Ca6SbO8 (space group No. 225); ML-r2SCAN; plasma frequency ωp 1.6 eV